Estimates, from a fitted model

Columns: ML-estimated formation enthalpy [eV/atom]; ML-estimated Debye characteristic temperature [kelvin]; ML-estimated thermal conductivity [W/(m K)]
TeP is 0.02 195 2.8
AlFeAsP is -0.48 440 5.8
Tb0.5Ce0.5VO4 is -3.16 400 4.5
CBr3 is 0.00 126 1.5
Ag3RbAs2 is -0.18 162 1.3
La0.94N0.3C0.7 is -0.81 290 3.0
Sr3MgCr6CdSe14 is -1.10 233 1.2
KPt2 is -0.26 223 27
Ga3Fe5O12 is -1.90 586 8
TiFe3O6 is -2.13 571 5.9
cerium(IV) germanate [#141] is -2.83 427 8
EuAs2O6 is -2.14 426 6.0
HfAl1.6Zn1.4 is -0.46 396 46
Ti4O is -1.19 446 11
iron(III) iodide is -0.30 120 1.1
Sr2SiSe2O8 is -2.34 377 1.7